Ga2Co2Ce (P2/m)
functional: ML-r²SCAN
bulk over shear modulus: 2.30